| crystal | symmetry | case | functional | result |
|---|---|---|---|---|
| MnCs3F7 (2 0 1) surface | P4/mbm | from the bulk band edges | ML-r2SCAN+U+rVV10 | valence band maximum below the vacuum level 6.62 eV |
| Pd3Ag3NdO8 | R-3m | - | ML-r2SCAN+rVV10 | shear elastic modulus 22.6 GPa |